compound	space group	case	functional	remark	result
Cs4MgI6	Im-3m	(111) surface	ML-r²SCAN+rVV10	-	surface energy 0.19 J/m²
Si/Al0.4375Ga0.5625As interface, coherently strained to (001)-oriented GaAs	-	-	ML-HSE06+SOC	this method failed a lab check	electron barrier from the first layer into the second 0.89 eV
trigonal Co2AlSi2(01-11)/β-ZrMo2O8(001) contact, fit 2	-	-	ML-r²SCAN+rVV10 with HSE06 band edges	this method failed a lab check	electron barrier 0.39 eV
monoclinic Sr2Zn2RuO6	C2, No. 5	-	ML-HSE06 hybrid DFT	-	estimated band gap 1.80 eV
Ga3Al/ZrO2 gate stack, interfacial oxygen 2 nm⁻²	-	-	ML-r2SCAN meta-GGA	a learned potential made the glass; this method failed a lab check	effective work function 3.85 eV
amorphous Si43B33Ir24 oxide	-	-	ML-r²SCAN+rVV10	a learned potential made the glass	Young's modulus 52.6 GPa
TaRu7	P-6m2	(0001) surface	ML-RPBE	-	adsorption energy of CO by RPBE -1.81 eV
cubic ScNiSb	F-43m, No. 216	point defect Zn_Sb	ML-HSE06 hybrid DFT	further charges may be stable	transition level above valence band (0/-1) 0.00 eV